Machine-learning estimates, not calculations

{"compound": "α-quartz SiO2", "system": "Mg_Si-Zn_Si pair", "method": "surrogate HSE06", "binding energy of the pair in charge state -2 [eV]": 0.9}
{"compound": "m-ZrO2", "system": "Sb substituting for Zr as a nearest neighbour of Hf at a site normally held by Zr", "method": "ML-HSE06", "remark": "shallow levels aren't counted", "ε(+1/-1) − E_V [eV]": 3.55}